tetragonal CaGa<sub>4</sub>Mn<sub>2</sub> in I4/mmm by ML-r²SCAN -> incompressibility 70 GPa
monoclinic MnNi<sub>2</sub>Se<sub>3</sub> in Cm by ML-r²SCAN -> shear modulus μ 24 GPa